Task: estimate the ML-r²SCAN result for Ag and Cd on each other's sites in AgCd2AlS4 (I-42m) (charge: 0).
Answer: swap energy ΔE_swap for two nearby atoms 0.39 eV

Task: estimate the ML-HSE06 + spin-orbit coupling result for the junction between Al0.625Ga0.375As0.5Sb0.5 and AlAs0.5Sb0.5, coherently strained to (001)-oriented InAs (remark: this method failed a lab check).
Answer: valence band offset Ev(Al0.625Ga0.375As0.5Sb0.5) − Ev(AlAs0.5Sb0.5) 0.20 eV

Q: What does ML-HSE give for Na2Ge(IO3)6 (R-3)?
A: The predicted energy band gap is 4.73 eV.

Task: estimate the ML-r²SCAN result for Ta2PdAs (#11).
Answer: room-temperature resistivity 47 μΩ·cm

Q: What does ML-r²SCAN+rVV10 give for the (0001) surface of Na2Hf6P3Te6 (P-31m)?
A: The surface energy per unit area is 0.44 J m⁻².

Task: estimate the ML-r²SCAN result for V6FeCo4Ru3Rh18 (#200).
Answer: G-modulus 123 GPa

Q: What does ML-r²SCAN+rVV10 give for amorphous germanium-silicon-selenium (24 at.% Ge, 20 at.% Si and 56 at.% Se) (remark: a learned potential made the glass)?
A: The density is 3.96 g/cc.

Task: estimate the ML-HSE result for amorphous Si86Y14 oxynitride with 27% N (remark: a learned potential made the glass).
Answer: predicted band gap including tail states 4.66 eV

Task: estimate the ML-r²SCAN result for Tl2TeO4 (#135).
Answer: electron band mass 0.58 mₑ

Task: estimate the ML-r²SCAN+rVV10 with HSE06 band edges result for Ru(0001) on a matlockite-type BiOCl(001) substrate.
Answer: φBn -0.06 eV

Task: estimate the ML-r²SCAN+rVV10 on a learned potential's paths result for La migration by the interstitial mechanism in La6P2Se3S (C2/m) (path: the easiest).
Answer: barrier height for migration 1.08 eV

Task: estimate the ML-r²SCAN result for CsPuF5 (C2/c).
Answer: G-modulus 14.7 GPa